Estimated by a model fitted to DFT

I41md NbP(001) on Pmn21 Ag3PS4(100) was studied in estimated r2SCAN+rVV10 (remark: this method failed a lab check: work of separation), where its work of separation equals 2.73 J/m2.
Within estimated r2SCAN+rVV10, Pnma CaTiO3(001) on F-43m SiGe(110) is found to have a work of separation of 1.77 J/m2.
a ScSe(100) [Fm-3m]/MgIn2S4(100) [Fd-3m] junction was studied in estimated r2SCAN+rVV10 (remark: this method failed a lab check: work of separation), where its work of separation equals 1.09 J/m2.
Within estimated r2SCAN+rVV10, an YRh2(111) [Fd-3m]/Nb(110) [Im-3m] junction is found to have a work of separation of 3.55 J/m2.
an Au(111) [Fm-3m]/Na(100) [Im-3m] junction was studied in estimated r2SCAN+rVV10, where its work of separation equals 1.45 J/m2.
Within estimated r2SCAN+rVV10, a TaAs2(10-1) [C2/m]/HfB2(10-11) [P6/mmm] junction is found to have a work of separation of 1.83 J/m2.
a MgCu2(100) [Fd-3m]/Sr4P2O(001) [I4/mmm] junction was studied in estimated r2SCAN+rVV10 (remark: this method failed a lab check: work of separation), where its work of separation equals 2.02 J/m2.
a Ge(110) [Fd-3m]/TiPtGe(100) [F-43m] junction was studied in estimated r2SCAN+rVV10, where its work of separation equals 2.32 J/m2.
Pbam Ru5Si3(010) on Pm-3m NiAl(111) was studied in estimated r2SCAN+rVV10, where its work of separation equals 3.85 J/m2.
Within estimated r2SCAN+rVV10, a BN(100) [F-43m]/Rb2PtCl6(100) [Fm-3m] junction is found to have a work of separation of 0.44 J/m2.
a CaZn2As2(10-11) [P-3m1]/AlGaN2(010) [Pmc21] [wurtzite (10-10)] junction was studied in estimated r2SCAN+rVV10, where its work of separation equals 1.19 J/m2.
Within estimated r2SCAN+rVV10, Nb(110) on VB(111) (CrB structure) (remark: this method has passed no lab check, and failed one on pairs that react) is found to have a work of separation of 4.73 J/m2.
a Co2MnSn(100) [Fm-3m]/MnIr(110) [P4/mmm] junction was studied in estimated r2SCAN+rVV10, where its work of separation equals 4.3 J/m2.
Within estimated r2SCAN+rVV10, Pm-3m VTc(100) on P63/mmc Ru(10-11) is found to have a work of separation of 5.88 J/m2.
a CoGe(110) [C2/m]/ZrRh3(100) [Pm-3m] junction was studied in estimated r2SCAN+rVV10, where its work of separation equals 3.99 J/m2.
Within estimated r2SCAN+rVV10, a TiSi2(010) [Cmcm]/ZnO2H2(001) [P212121] junction (remark: this method failed a lab check: work of separation) is found to have a work of separation of 1.91 J/m2.
Within estimated r2SCAN+rVV10, a Sr4As2O(001) [I4/mmm]/BaTe3(001) [P-421m] junction is found to have a work of separation of 0.74 J/m2.
a K3OI(100) [Pm-3m]/K2O(111) [Fm-3m] junction was studied in estimated r2SCAN+rVV10, where its work of separation equals 0.4 J/m2.
a NiSi(011) [Pnma]/CdTe(100) [F-43m] junction was studied in estimated r2SCAN+rVV10 (remark: this method failed a lab check: work of separation), where its work of separation equals 0.81 J/m2.
Within estimated r2SCAN+rVV10, a Li2ZrF6(10-10) [P-31m]/Bi12GeO20(110) [I23] junction is found to have a work of separation of 0.4 J/m2.
Within estimated r2SCAN+rVV10, Fm-3m ZrB12(100) on Pnma NaMgF3(010) (remark: this method failed a lab check: work of separation) is found to have a work of separation of 1.04 J/m2.
Within estimated r2SCAN+rVV10, a W5Si3(110) [I4/mcm]/NbIr(101) [P4/mmm] junction is found to have a work of separation of 4.68 J/m2.
a TiSi2(010) [Cmcm]/ScAlN2(110) [Pmc21] [wurtzite (10-10)] junction was studied in estimated r2SCAN+rVV10 (remark: this method failed a lab check: work of separation), where its work of separation equals 2.09 J/m2.
a Li(111) [Im-3m]/Ba3P2O8(0001) [R-3m] junction was studied in estimated r2SCAN+rVV10 (remark: this method failed a lab check: work of separation), where its work of separation equals 0.69 J/m2.
Within estimated r2SCAN+rVV10, a Ti2AlN(0001) [P63/mmc]/SrGa2Te4(010) [Cccm] junction (remark: this method failed a lab check: work of separation) is found to have a work of separation of 1.83 J/m2.
Within estimated r2SCAN+rVV10, an YCu5(11-21) [P6/mmm]/AgAlS2(110) [I-42d] junction (remark: this method failed a lab check: work of separation) is found to have a work of separation of 1.65 J/m2.
a HfW2(100) [Fd-3m]/HfS3(001) [P21/m] junction was studied in estimated r2SCAN+rVV10 (remark: this method failed a lab check: work of separation), where its work of separation equals 2.84 J/m2.
Within estimated r2SCAN+rVV10, C2/m NbAs2(20-1) on Pbam Ti9Se2(010) is found to have a work of separation of 2.44 J/m2.
Within estimated r2SCAN+rVV10, a Cu(111) [Fm-3m]/Rb2O(100) [Fm-3m] junction (remark: this method failed a lab check: work of separation) is found to have a work of separation of 0.58 J/m2.
a Pd4Se(100) [P-421c]/K3AuO(110) [Pm-3m] junction was studied in estimated r2SCAN+rVV10 (remark: this method failed a lab check: work of separation), where its work of separation equals 1.01 J/m2.
Within estimated r2SCAN+rVV10, a Cu3Au(111) [Pm-3m]/Ge(111) [Fd-3m] junction (remark: this method failed a lab check: work of separation) is found to have a work of separation of 2.23 J/m2.
a TiSb2(101) [I4/mcm]/ZnV2O6(10-1) [C2/m] junction was studied in estimated r2SCAN+rVV10 (remark: this method failed a lab check: work of separation), where its work of separation equals 1.1 J/m2.